Estimates, from a fitted model

OK so Rb2GeAs2 (Ibam) has an ML-estimated volume per atom of 34.1 Å³.
"Cs3O4","ML-estimated modulus of compression","28 GPa"
Ag3TaTe3.8Se0.2, ML-estimated energy gap: 1.26 eV (RT)
Datasheet — AuMgS
ML-estimated H_V ........ 1.41 gigapascals
Yes — the room-temperature ML-estimated formation enthalpy of ReKSe4 is -0.54 eV/atom.
Properties of Cu12Sb4Te13
ML-estimated room-temperature thermal conductivity: 1.2 W m⁻¹ K⁻¹
fwiw the ML-estimated volume per atom of Sc4Ti(SeO)4 is 17.66 Å³/atom
Right, the ML-estimated thermal conductivity k of Li3BGaN3 is 0.090 W/(cm K).